Values estimated by a neural network

Ta2WPd9 [Immm] was studied in ML-DFT (r2SCAN) (remark: probably metallic, and in good metals electrons carry most of the heat), where its κ$_{ph}$,min equals 0.93 W/mK.

BaSr$_{7}$Ta$_{7}$CoRh$_{16}$ [Cm] was studied in ML-DFT (r2SCAN) (remark: probably metallic, and in good metals electrons carry most of the heat), where its κ$_{ph}$,min equals 0.601 W/mK.

Ca$_{6}$Sb$_{3}$As [P2$_{1}$/c] was studied in ML-r2SCAN+rVV10, where its κ$_{ph}$,min equals 0.452 W/mK.

Within ML-DFT (r2SCAN), PbInAgSe$_{3}$ [Pnma] is found to have a κ$_{ph}$,min of 0.393 W/mK.